Estimates for ideal, clean interfaces

ML-r2SCAN+rVV10 run on PbFCl-type barium hydride bromide (001) on a tetragonal bismuth oxyiodide (001) substrate finished: interfacial work of separation = 0.2 J m⁻²
ML-r2SCAN+rVV10 run on C15 MgCu2 (110) on a trigonal silica (10-11) substrate (remark: this method failed a lab check: work of separation) finished: interfacial work of separation = 2.72 J m⁻²
ML-r2SCAN+rVV10 run on fcc thorium (100) on an orthorhombic Nb5B6 (010) substrate finished: interfacial work of separation = 3.4 J m⁻²
ML-r2SCAN+rVV10 run on monoclinic Ta2Te3 (20-1) on an orthorhombic Ag2BaSnS4 (010) substrate (remark: this method failed a lab check: work of separation) finished: interfacial work of separation = 0.29 J m⁻²
ML-r2SCAN+rVV10 run on R-3m KDyS2(10-14) on P4/nmm LaOCl(001) finished: interfacial work of separation = 0.6 J m⁻²
ML-r2SCAN+rVV10 run on 4H-CdBr2 (0001) [4H polytype] on a hexagonal boron nitride (0001) substrate finished: interfacial work of separation = 0.26 J m⁻²
ML-r2SCAN+rVV10 run on tetragonal ditantalum boride (211) on a fcc platinum (111) substrate finished: interfacial work of separation = 5.75 J m⁻²
ML-r2SCAN+rVV10 run on F-43m ZnSe(110) on Pnnm RuAs2(010) finished: interfacial work of separation = 1.15 J m⁻²
ML-r2SCAN+rVV10 run on tetragonal tantalum dioxide (110) on a rhombohedral PtTe (0001) substrate finished: interfacial work of separation = 0.63 J m⁻²
ML-r2SCAN+rVV10 run on cubic titanium nitride (100) on a Heusler Co2MnGe (100) substrate finished: interfacial work of separation = 3.16 J m⁻²
ML-r2SCAN+rVV10 run on bcc lithium (110) on a M'-GdTaO4 (010) substrate (remark: this method failed a lab check: work of separation) finished: interfacial work of separation = 1.45 J m⁻²
ML-r2SCAN+rVV10 run on Fd-3m MgCu2(110) on Fm-3m Pt(111) finished: interfacial work of separation = 3.9 J m⁻²
ML-r2SCAN+rVV10 run on hcp erbium (0001) on a hexagonal gallium nitride (10-10) substrate (remark: this method failed a lab check: work of separation) finished: interfacial work of separation = 3.27 J m⁻²
ML-r2SCAN+rVV10 run on trigonal CaMg2Sb2 (0001) on a hexagonal potassium antimonide (0001) substrate finished: interfacial work of separation = 0.52 J m⁻²
ML-r2SCAN+rVV10 run on titanium nitride (001) coating on yttrium monosilicide (111) (remark: this method has passed no lab check, and failed one on pairs that react) finished: interfacial work of separation = 1.24 J m⁻²
ML-r2SCAN+rVV10 run on hexagonal Ti2InN (0001) on a hexagonal gallium nitride (10-10) substrate (remark: this method failed a lab check: work of separation) finished: interfacial work of separation = 3.93 J m⁻²
ML-r2SCAN+rVV10 run on cubic ruthenium monosilicide (100) on a hexagonal cadmium sulfide (10-10) substrate finished: interfacial work of separation = 1.17 J m⁻²
ML-r2SCAN+rVV10 run on rhombohedral rhodium trifluoride (01-12) on a tetragonal tin dioxide (100) substrate finished: interfacial work of separation = 1.54 J m⁻²
ML-r2SCAN+rVV10 run on P63/mmc Ti(0001) on Pnma GeSe(001) (remark: this method failed a lab check: work of separation) finished: interfacial work of separation = 3.12 J m⁻²
ML-r2SCAN+rVV10 run on P42/mnm FeGa3(001) on Fm-3m MgSe(100) finished: interfacial work of separation = 0.58 J m⁻²
ML-r2SCAN+rVV10 run on tetragonal Hf3Si2 (110) on an orthorhombic scandium monosilicide (010) substrate finished: interfacial work of separation = 2.88 J m⁻²
ML-r2SCAN+rVV10 run on tetragonal pentaniobium trisilicide (100) on a tetragonal tetrapalladium sulfide (001) substrate finished: interfacial work of separation = 4.91 J m⁻²
ML-r2SCAN+rVV10 run on cubic indium antimonide (110) on a rhombohedral RbSmS2 (10-14) substrate finished: interfacial work of separation = 0.4 J m⁻²
ML-r2SCAN+rVV10 run on hexagonal rhenium (0001) on a cubic tantalum nitride (100) substrate finished: interfacial work of separation = 3.97 J m⁻²